Surrogate-model predictions

crystal  space group  system  method  remark  result
CuAu-I ordered InGaAs2  P-4m2  Cu at an interstitial site as a nearest neighbour of a single S atom replacing As, an ordered alloy  ML-estimated HSE06  shallow levels aren't counted  location of ε(+2/0) above the valence band edge 0.54 eV
ceria (CeO2)  -  complex of a Ba atom occupying a Ce site and C in place of one O atom  surrogate HSE06  shallow levels aren't counted  +4/+2 ionization level above the VBM 2.2 eV
crystalline InGaZnO4, with Ga and Zn ordered in rows  -  N on O's site next to P on In's site  ML-estimated HSE06  shallow levels aren't counted  +4/+2 level relative to the VBM 0.8 eV
silicon  -  Fe interstitial paired with an extra, interstitial Li atom  ML-predicted HSE06  shallow levels aren't counted  thermodynamic charge transition level (+2/+1) from the valence band 0.31 eV
orthorhombic Si2N2O  -  V_N defect next to Ti at a site normally held by Si  estimated HSE06  shallow levels aren't counted  ε(+1/0) referenced to the valence band edge 2.5 eV
ZB InP  -  As_In substitution next to a Cl interstitial  ML-HSE06  shallow levels aren't counted  thermodynamic charge transition level (+1/-1) from the valence band 1.06 eV
wurtzite GaN  -  1NN complex of Ca at a site normally held by Ga with substitutional C on the Ga site  ML-predicted HSE06  shallow levels aren't counted  transition level above valence band (+1/0) 0.83 eV
B1 MgO  -  boron atom occupying a magnesium site next to a chromium interstitial  ML-HSE06  shallow levels aren't counted  0/-1 level, VBM-referenced 5.83 eV
hexagonal La2O3  P-3m1  Ga replacing a La atom next to a Hf atom occupying a La site  surrogate HSE06  shallow levels aren't counted  transition level above valence band (+2/+1) 0.34 eV
molybdenite (MoS2)  P63/mmc  nearest-neighbor pair of a Be atom at an interstitial site and Nb on the Mo site  ML-HSE06  shallow levels aren't counted  position of the +1/0 level above the VBM 1.37 eV
monoclinic HfO2  -  B_Hf-Cu_i pair  ML-predicted HSE06  shallow levels aren't counted  E(-1/-2) − E_VBM 4.8 eV
zinc-blende AlAs  -  Mg_Al-H_i pair  ML-predicted HSE06  shallow levels aren't counted  ε(0/-2) above the valence band maximum 1.58 eV